Rough figures, taken from calculations and perturbed at random.

For interstitial zirconium (Zr_i) diffusion in MgO (q=+2, unpaired electrons: 2) (remark: In r2SCAN a form with the displaced host atom further from the guest, or the host further rearranged, lies up to 0.6 eV below the lowest compact form; If the spin changes on the way, to 0 unpaired electrons, the barrier in r2SCAN could be as low as 0.55 eV; If the spin changes on the way, to 0 unpaired electrons, the barrier in HSE06 could be as low as 0.45 eV), the 3D migration barrier expected from approximate DFT-HSE06 is 1.42 eV.
In this work, the metastable (0/-) CTL above the VBM for a defect pair of a hydrogen interstitial defect and an oxygen interstitial (H_i–O_i) in hexagonal La2O3 (P-3m1) at the approximate DFT-r2SCAN level is 1.41 eV.
Within approximate DFT-r2SCAN, the energy of the lowest-lying structure found with net charge +1 and pair distance 3.85 Å, referenced to the closest pair for a defect pair of an indium substitutional and a tellurium substitutional (In_Si–Te_Si) in Si comes to about 0.62 eV.
Here the barrier height for electrons going from the first layer to the second layer for a Si0.125Ge0.875/AlAs heterostructure, (110) orientation, at the in-plane lattice constant of Ge (remark: this method failed a lab check: barrier for electrons) is given by approximate HSE06 with spin–orbit coupling as about 0.00 eV.
The predicted energy of the lowest-lying structure found with net charge 0 and pair distance 3.23 Å, referenced to the closest pair for a defect pair of carbon on the nitrogen site and silicon on the gallium site (C_N–Si_Ga) in GaN, using approximate DFT-r2SCAN, is 0.4 eV.
Based on approximate DFT-r2SCAN, the 3D migration barrier for interstitial germanium (Ge_i) diffusion in anatase TiO2 (q=+4) is estimated at about 1.55 eV.
For Si on Al's site next to interstitial H in alpha-Al2O3 (R-3c), the (2+/0) CTL above the VBM at the approximate DFT-HSE06 level of theory is about 5.5 eV.
In approximate DFT-r2SCAN, the migration barrier in the (0 0 1) plane associated with interstitial sodium (Na_i) diffusion in 4H-SiC (q=+1) is 2.59 eV.
For a system consisting of a defect pair of calcium on the hafnium site and an oxygen vacancy defect (Ca_Hf–Vac_O) in m-HfO2, the approximate DFT-r2SCAN (-/2-) CTL above the VBM is 4.00 eV.
Next is diffusion of aluminum-site hafnium via aluminum vacancies in θ-Al2O3 (q=-2), where approximate DFT-r2SCAN puts the upper bound to the energy barrier for migration in three dimensions at 4.05 eV.
Result for F on O's site next to interstitial H in alpha-quartz GeO2 (P3121), approximate DFT-HSE06 level, metastable (+/0) CTL below the CBM: about 2.44 eV.
Going by approximate DFT-r2SCAN, the segregation energy per point defect for a (11-24) grain boundary in Ru with S in hole 1 should be about -3.08 eV.
The barrier height for electrons going from the bottom layer to the top layer obtained with approximate r2SCAN+rVV10 with HSE06 band edges for 1L-Sb2Te2Se/1L-PtSe2 is -1.02 eV.
At the approximate DFT-r2SCAN level, the (+/-) CTL above the VBM for a defect pair of gallium on the aluminum site and a copper interstitial defect (Ga_Al–Cu_i) in sapphire (Al2O3) (remark: the host may rearrange around Ga_Al–Cu_i(-1)) is 5.4 eV.
Approximate DFT-r2SCAN (-/2-) CTL above the VBM for a tungsten vacancy defect (Vac_W) in 2H-WS2: about 0.92 eV.
The approximate DFT-HSE06 functional places the highest TS energy among impurity hops for N migration by the vacancy mechanism in SiC (F-43m, 3C, on Si's site, paired with a vacancy of Si, charge +1, unpaired electrons: 2) (remark: In r2SCAN a form with the empty site further from the guest, or the host further rearranged, lies up to 0.4 eV below the lowest compact form; In r2SCAN the search met a form with two or more host atoms on other elements' sites, 6.0 eV under the path's top; The r2SCAN search in 128 sites also met a path whose top is at only about 4.5 eV) at about 5.67 eV.
The table lists the approximate HSE06 with spin–orbit coupling barrier height for electrons going from the first layer to the second layer for an In0.8125Ga0.1875As/AlSb heterostructure, (001) orientation, at the in-plane lattice constant of Al0.5Ga0.5Sb as 1.2 eV.
